A machine-learned model estimated all of the following values to approximate the stated functional; they are not calculations or measurements. Some random noise has been added.

For Sr substituting for Ge directly beside a vacant Ge site in SiGe, ordered as zinc blende (the real alloy is random), the neutral binding energy (referenced to the two isolated neutral defects, positive if pairing is favoured) at the surrogate HSE06 level of theory is about 3.02 eV.
For Sc(0001) on sinoite-type Si2N2O(110) with an amount of O equivalent to 0.90 ML trapped beneath the film (remark: this method failed its lab check), the relaxed work of separation expected from surrogate r2SCAN+rVV10 is 2.28 J/m².
Modelling a layer of Pd(001) on a substrate of rutile-type RuO2(100) with 7.2e14 H atoms per square centimetre sandwiched between them (remark: this method has passed no lab check, and failed one on pairs that react) with surrogate r2SCAN+rVV10, one finds that the relaxed separation energy per unit area is 1.55 J/m².
Question: For the Se_C substitutional defect adjacent to one Mo atom in place of a host Si atom in SiC (P63mc), what is the binding energy (cost of moving the two defects far apart, all species neutral) in surrogate HSE06? Answer: about 3.0 eV.
Applied to the nearest-neighbour pair of Zr on a host lattice site and Sn occupying one Si site in Si, surrogate HSE06 gives the neutral complex binding energy as 0.88 eV.
Turning to a defect pair in Si with one Pt atom in an interstitial position next to an extra Cl atom between lattice sites, the surrogate HSE06 association energy (energy released on pairing, with all species neutral) amounts to 0.8 eV.
Evaluating the work of separation (relaxed, with the impurity staying on whichever surface gives the lower energy) for W(110) deposited over 5.7 atoms of Cr per square nanometre on α-cristobalite-type SiO2(111) (remark: this method failed a lab check: a work of adhesion's change between two substrates) with surrogate r2SCAN+rVV10 gives 1.92 J/m2.
What does surrogate r2SCAN give for the work of separation of an overlayer of Sb(0001) on C54-type TiSi2(001) with O impurities at 5.1e14 cm⁻² at the buried interface (remark: not checked against measurements)? about 0.4 J/m².
Property: capture energy (drop in energy on adding one neutral interstitial to the neutral cluster); system: interstitial Pd trapped by the vacancy-centred N2V cluster in Si (Fd-3m); surrogate HSE06 value: about 2.7 eV.
Result for a single Te atom replacing Ge paired with substitutional Si at nearest-neighbour distance in germanium, surrogate HSE06 level, pair binding energy (energy of the isolated neutral defects minus that of the neutral pair): about 0.7 eV.
As for substitutional Bi on the Ge site at the plane of contact between Ca5Si3 and Ge(111) (remark: an idealized interface), the segregation energy (dopant energy at the best interface site minus that inside the semiconductor) with surrogate r2SCAN comes out at -1.1 eV.
